| Formula | Space group | Case | Method | Remark | Result |
|---|---|---|---|---|---|
| MgGeN2 (010) (Pna2_1)/ZrMo2O8 (001) (C2/c) heterojunction | - | - | ML-r2SCAN+rVV10 with HSE06 band edges | - | valence band discontinuity ΔE_v (positive if higher in MgGeN2) 1.45 eV |
| potassium indium selenide (K2In2Se3) | C2/m | K-on-In antisite defect (K_In), in the growth limit that most favours this defect | ML-r2SCAN+rVV10 with HSE06 band edges | further charges may be stable | formation energy with the Fermi level at midgap 1.56 eV |
| amorphous GaInAlOx (Ga:In:Al = 55:31:14) | - | - | ML-r2SCAN+rVV10 | a learned potential made the glass | per-atom formation energy -2.10 eV per atom |
| Pnma IrGe(001) on P63mc AlN(10-10) | - | - | ML-r2SCAN+rVV10 with HSE06 band edges | this method failed a lab check | electron barrier height 3.04 eV |
| gold vanadium selenide (Au3VSe6) | R-3 | - | ML-HSE06 | - | predicted band gap 0.00 eV |
| Zr4Cu2GeTe3 | Imm2 | (010) surface | ML-r2SCAN | - | surface formation energy 0.44 J/m2 |
| a-HfSiO4 with a Nb3Si metal gate | - | - | ML-r2SCAN | a learned potential made the glass | work of separation W_sep without relaxation 1.56 J/m2 |
| CoSi2 (111)–monolayer SnSe interface | - | - | ML-r2SCAN+rVV10 with HSE06 band edges | this method failed a lab check | electron barrier height 1.02 eV |